# Approximate values from a learned model for materials that may not exist (not simulated directly)

Within ML-r²SCAN, Ba4O10Ti3 (space group I4/mmm, no. 139) is found to have an absolute infrared intensity of the most intense band of 10091 km/mol.
Within ML-r²SCAN, Sr6YIn(BO3)6 (space group R-3) is found to have an absolute infrared intensity of the most intense band of 7015 km/mol.
Within ML-r²SCAN, O8SiSr3W (space group F-43m, no. 216) is found to have an absolute infrared intensity of the most intense band of 4066 km/mol.
Within ML-r2SCAN+U and PBEsol+U, BaCo4Mg3O12 (space group P1, no. 1) is found to have an absolute infrared intensity of the most intense band of 2371 km/mol.
Within ML-r²SCAN, As2CaGa2O7 (space group R32, no. 155) is found to have an absolute infrared intensity of the most intense band of 2413 km/mol.
Within ML-r²SCAN, Cu3LaO6Sr2 (space group P4/mmm, no. 123) is found to have an absolute infrared intensity of the most intense band of 2220 km/mol.
Within ML-r²SCAN, Ge6O8Sr (space group Imm2, no. 44) is found to have an absolute infrared intensity of the most intense band of 2309 km/mol.
CsIO4 (space group I4_1/a, no. 88) was studied in ML-r²SCAN, where its absolute infrared intensity of the most intense band equals 617 km/mol.
I4Pa (space group I4_1/amd, no. 141) was studied in ML-r2SCAN+rVV10 and HSE06, where its absolute infrared intensity of the most intense band equals 373 km/mol.
Within ML-r2SCAN+U and HSE06, MnNiO4Sr2 (space group R-3m, no. 166) is found to have an absolute infrared intensity of the most intense band of 1603 km/mol.
Bi2SnO4 (space group R-3m) was studied in ML-r2SCAN+rVV10 and r2SCAN, where its absolute infrared intensity of the most intense band equals 3524 km/mol.
Within ML-r²SCAN, Ba2BiScO5 (space group Cmc21) is found to have an absolute infrared intensity of the most intense band of 1478 km/mol.
Within ML-r2SCAN+rVV10 and r2SCAN, DyOI (space group Pmmn) is found to have an absolute infrared intensity of the most intense band of 979 km/mol.
Within ML-r²SCAN, Li2Ti2VN5 (space group C2) is found to have an absolute infrared intensity of the most intense band of 5833 km/mol.
Within ML-r²SCAN, Al2La2MgO7 (space group I4/mmm, no. 139) is found to have an absolute infrared intensity of the most intense band of 2940 km/mol.
Ba3IrNaO6 (space group P4mm, no. 99) was studied in ML-r²SCAN, where its absolute infrared intensity of the most intense band equals 1956 km/mol.